formula & symmetry & case & theory & remark & result \\
\hline
AlP3Si & #62 & Al–Si antisite pair, charge: 0 & ML-r2SCAN meta-GGA & - & formation energy of a close antisite pair 0.98 eV \\
Ni4SbZn & #12 & (201) facet & ML-RPBE & - & surface energy per unit area 1.04 J/m² \\
amorphous Ge52Te8S40 & - & - & ML-HSE06 hybrid DFT & a learned potential made the glass & estimated E_g (without band tails) 1.77 eV \\
AlBa2BiS5 & #62 & - & ML-r2SCAN+rVV10 & - & electron effective mass 0.98 m₀ \\
Ca2CuIn & #12 & neutral calcium vacancy defect, in the calcium-rich limit & ML-r2SCAN meta-GGA & - & ΔE_f 1.62 eV \\
BaMg3Se4 & P-31m & at 300 K & ML-r2SCAN+rVV10 & - & monoisotopic lattice thermal conductivity 1.74 W m-1 K-1 \\
CuPd (110) bonded to Na2O (110) & - & - & ML-r2SCAN+rVV10 & this method failed a lab check & interfacial cleavage energy 1.23 J/m² \\
AgInSe4Si & #217 & (110) facet & ML-r2SCAN+rVV10 & - & E_vac − E_VBM 5.92 eV \\
junction between Hg0.5625Mg0.4375S and Al0.5Ga0.5As, coherently strained to (001)-oriented GaAs & - & - & ML-HSE06 with spin–orbit coupling & this method failed a lab check & VBO (Hg0.5625Mg0.4375S relative to Al0.5Ga0.5As) -0.97 eV \\
trigonal GeO2 (10-10) covered by tetragonal MoO2 (101) & - & - & ML-r2SCAN+rVV10 with HSE06 band edges & this method failed a lab check & n-SBH 1.14 eV \\
Cu6Ge16ScZr & #5 & - & ML-r2SCAN meta-GGA & - & estimated band gap 0.00 eV \\
BiCu2O2Se2Y & #99 & - & ML-r2SCAN+U & - & estimated band gap 0.73 eV \\
Cl3KZn & #148 & (01-12) facet & ML-r2SCAN meta-GGA & - & surface energy per unit area 0.16 J/m² \\
junction between Al0.375Ga0.625P0.5Sb0.5 and GaAs, coherently strained to (110)-oriented GaAs & - & - & ML-HSE06 with spin–orbit coupling & this method failed a lab check & VBO (Al0.375Ga0.625P0.5Sb0.5 relative to GaAs) 0.26 eV \\
LaZn2Ir2 & I4/mmm & - & ML-r2SCAN meta-GGA & - & room-temperature resistivity 29.7 μΩ-cm \\
PdTa3 & #86 & (110) facet & an ML model of the study of adsorption in HSE06+D4 (starting from r2SCAN's structures) & - & H2O adsorption energy (HSE06+D4) -0.91 eV \\